# Estimates from a network trained on simulations for known or invented materials (not calculations)

[ML-r²SCAN+rVV10 with HSE06 band edges] BaMg2Bi2 in P-3m1, Li on Mg's site (remark: further charges may be stable): (0/1-) charge transition level above the VBM = 0.01 eV